A machine-learned model estimated all of the following values to approximate the stated functional; they are not calculations or measurements. Some random noise has been added.

The value we adopt for the ML-predicted r2SCAN+rVV10 relaxed work of separation of the W(110)/δ-MoN-type MoN(10-11) interface after the addition of 3.5 atoms of Ti per square nanometre (remark: this method has passed no lab check, and failed one on pairs that react) is 4.7 J/m².
The ML-predicted r2SCAN+rVV10 value of the work of separation after relaxation for the interface between NiAl(110) and WSi-ended W5Si3-type W5Si3(110) containing S at a dose of 5.2e14 cm^-2 (remark: this method has passed no lab check, and failed one on pairs that react) is about 1.3 J/m².
If you need the relaxed separation energy per unit area for the interface between Au(111) and CrB-type VB(101) containing 4.4 atoms/nm² of Cl (remark: this method has passed no lab check, and failed one on pairs that react), ML-predicted r2SCAN+rVV10 gives 0.97 J/m².
System: Ti(0001) bonded to CaF2(111) (fluorite structure) with an amount of H equivalent to 0.75 ML in between (remark: not checked against measurements); functional: ML-predicted r2SCAN; relaxed adhesion energy (work per area to split the interface, minimized over which surface keeps the impurity): 0.4 J/m².
ML-predicted r2SCAN puts the relaxed work of separation for the NiAl(110)/N-ended ε-Fe2N-type Ta2N(-12-11) junction incorporating F at a coverage of 0.88 ML (remark: not checked against measurements) at 0.6 J/m².
Result for rock salt-type ZrN(110) covered first with an amount of P equivalent to 1/3 ML and then with Mo(110) (remark: this method has passed no lab check, and failed one on pairs that react), ML-predicted r2SCAN+rVV10 level, relaxed work of separation (impurity left on the energetically preferred surface): 2.8 J/m2.
In ML-predicted r2SCAN, the separation energy per unit area (after relaxation, impurity kept on the side that minimizes the energy) associated with the Pt(111)-on-fluorite-type PbF2(111) interface carrying an amount of Mg equivalent to 1/3 ML (remark: not checked against measurements) is about 1.8 J/m².
If you need the impurity-modified work of separation for a film of Sb(0001) on X1 oxyorthosilicate-type La2SiO5(100) with 7.6e14 atoms/cm² of C at the interface (remark: not checked against measurements), ML-predicted r2SCAN gives 0.1 J/m2.
When Sn(100) in contact with rock salt-type TiN(001) across an interface containing O impurities at 2.2e14 cm⁻² (remark: not checked against measurements) is treated with ML-predicted r2SCAN, the film-substrate work of separation (including relaxation, with the impurity remaining on the surface where it is more stable) is 0.4 J/m².
In the case of the In(101)/Hf-ended SrHfO3(101) (orthorhombic perovskite structure) junction incorporating Al at an areal density of 12.8 nm^-2 (remark: this method failed a lab check: a work of adhesion's change between two substrates), the relaxed work of separation (cost per unit area of detaching the film, with the impurity on the more favourable face) from ML-predicted r2SCAN+rVV10 is 1.59 J/m².
The ML-predicted r2SCAN+rVV10 prediction for the interfacial work of separation (both surfaces relaxed, impurity retained by the one that binds it more strongly) of a layer of Rh(001) on a substrate of tetragonal zirconia-type HfO2(101) with an amount of H equivalent to 0.40 ML sandwiched between them (remark: this method failed a lab check: a work of adhesion's change between two substrates) is 1.06 J/m².
ML-predicted r2SCAN+rVV10 | La(111) on TiN(001) (rock salt structure) with F at an areal density of 11.2 nm^-2 trapped beneath the film (remark: this method has passed no lab check, and failed one on pairs that react) | interfacial work of separation | 0.9 J/m2
In the case of a layer of Ir(001) on a substrate of lithium metasilicate-type Li2SiO3(100) with 0.85 ML of N sandwiched between them (remark: this method failed a lab check: a work of adhesion's change between two substrates), the relaxed interfacial work of separation from ML-predicted r2SCAN+rVV10 is 0.31 J/m2.
The table lists the ML-predicted r2SCAN work of separation (relaxed, with the impurity staying on whichever surface gives the lower energy) for Ce(001) on anti-CdI2-type Ta2C(01-12) with 5.3e14 atoms/cm² of S where the two meet (remark: not checked against measurements) as about 2.4 J/m2.
According to ML-predicted r2SCAN, the film-substrate work of separation (including relaxation, with the impurity remaining on the surface where it is more stable) for Ba(110) on VC(110) (rock salt structure) with B at a dose of 2.8e14 cm^-2 between them (remark: not checked against measurements) equals 1.8 J/m².
The entry for Pt-ended PtCoO2(0001) (delafossite structure) covered first with Ti at a coverage of 0.44 ML and then with Ni(111) (remark: not checked against measurements) records the ML-predicted r2SCAN relaxed adhesion energy (work per area to split the interface, minimized over which surface keeps the impurity) as 3.4 J/m².
